A fitted model's guesses for materials that may not exist:

crystal & symmetry & system & method & specific surface energy [J/m²] \\
\hline
ScCuAu4Al2 & R-3m & (01-12) surface & ML-r²SCAN & 1.17 \\